Machine-learning estimates, not calculations

Compound; Space group; Case; Method; Result
ZnSe; F-43m; beryllium hopping via vacancies, zinc-blende, on Zn's site, paired with a vacancy of Zn, charge -2; ML-r2SCAN; hopping barrier for long-range diffusion 1.5 eV
zinc-blende ZnTe; -; H interstitial carrying total charge +1; ML-r2SCAN; rate-limiting migration barrier 0.5 eV
SnO; P4/nmm; interstitial Si atoms with charge +2, tetragonal; surrogate r2SCAN; long-range migration barrier 1.04 eV
NiSi; -; H atom at an interstitial site, orthorhombic; ML-predicted r2SCAN; kinetic barrier to long-range diffusion 0.53 eV
ZnS; F-43m; interstitial La [+3], zinc-blende; ML-predicted r2SCAN; kinetic barrier to long-range diffusion 1.29 eV
Ga2O3; -; +1 state of the I interstitial, β-phase; ML-estimated HSE06; kinetic barrier to long-range diffusion 0.32 eV
Cu2O; Pn-3m; Br migration by the interstitial mechanism, cuprite, charge -1; ML-estimated r2SCAN; activation energy for migration 0.24 eV
In2O3; Ia-3; interstitially diffusing Ta [+4], bixbyite; ML-estimated HSE06; hopping barrier for long-range diffusion 1.75 eV
ZrO2; P21/c; +4 state of Mo interstitial, monoclinic; ML-estimated HSE06; energy barrier for diffusion (excluding formation) 2.39 eV
diamond; -; interstitial As atoms carrying total charge +1; ML-r2SCAN; migration barrier 4.52 eV
bixbyite Sc2O3; -; W interstitial in the +6 charge state; surrogate r2SCAN; activation energy for migration 2.46 eV
InP; -; interstitial Mo [+2], zinc-blende; ML-estimated r2SCAN; kinetic barrier to long-range diffusion 1.12 eV
HfO2; Pca21; N_O-V_O pair, q = 0, polar orthorhombic; ML-estimated HSE06; migration barrier 2.08 eV
fluorite CaF2; -; vacancy-assisted Cl on F sites (with V_F) in charge state +1; ML-predicted r2SCAN; activation energy for migration 1.76 eV
3C-SiC; -; Lu_C with a neighbouring V_C [+3]; ML-r2SCAN; migration barrier 5.67 eV
TiC; -; Zr_C-V_C pair, rock-salt; estimated r2SCAN; migration energy 4.95 eV
Cu; Fm-3m; La migration by the vacancy mechanism, fcc, on Cu's site, paired with a vacancy of Cu; ML-r2SCAN; kinetic barrier to long-range diffusion 1.22 eV
rhombohedral LaAlO3; -; B atom at an interstitial site in the +1 charge state; surrogate r2SCAN; hopping barrier for long-range diffusion 1.61 eV
zinc-blende CdTe; -; interstitial In, q = +3; estimated HSE06; migration barrier 1.05 eV
BAs; F-43m; Ti interstitial [+4], zinc-blende; ML-estimated HSE06; migration enthalpy 2.69 eV
θ-Al2O3; -; W_Al-V_Al pair with charge 0; surrogate r2SCAN; hopping barrier for long-range diffusion 3 eV
HfZrO4; -; -1 state of Al atom at an interstitial site, ordered ferroelectric; estimated r2SCAN; hopping barrier for long-range diffusion 1.49 eV
La2O3; P-3m1; Ta atom at an interstitial site in charge state +5, hexagonal; ML-r2SCAN; kinetic barrier to long-range diffusion 1.94 eV
rhombohedral YOF; -; diffusing Au interstitials, q = -1; ML-predicted r2SCAN; diffusion barrier 1.37 eV
WSe2; P63/mmc; diffusing Ni interstitials with charge +2, bulk 2H; ML-r2SCAN; activation energy for migration 1.14 eV
ZrSiO4; I41/amd; In atom at an interstitial site carrying total charge +3, zircon-type; estimated r2SCAN; energy barrier for diffusion (excluding formation) 0.42 eV
Si2N2O; Cmc21; migration of interstitial C, orthorhombic, charge -2; surrogate HSE06; energy barrier for diffusion (excluding formation) 2.03 eV
TiO2; I41/amd; mobile interstitial H carrying total charge -1, anatase; estimated r2SCAN; migration barrier 0.67 eV
GaN; P63mc; Ga-site W with an adjacent Ga vacancy with charge -3, wurtzite; ML-predicted r2SCAN; activation energy for migration 2.43 eV
GaSb; F-43m; Hf migration by the interstitial mechanism, zinc-blende, charge +2; ML-r2SCAN; rate-limiting migration barrier 1.49 eV
YF3; Pnma; migration of interstitial nitrogen, orthorhombic, charge -1; ML-r2SCAN; rate-limiting migration barrier 0.8 eV
ZnO; P63mc; interstitial I atoms in charge state +3, wurtzite; estimated r2SCAN; hopping barrier for long-range diffusion 1.01 eV